NaBa3CaSiS4 in I-4 / ML-r2SCAN / formation energy -1.89 eV/atom
tetragonal Al6Zr9Hf8Sr3As6 in P4/mmm / ML-r2SCAN / formation energy -0.77 eV/atom
triclinic MoMnW14O32 in P1 / ML-r2SCAN / formation energy -2.10 eV/atom
tetragonal Co4Ti4LaGe3 in P4/mmm / ML-r2SCAN / formation energy -0.55 eV/atom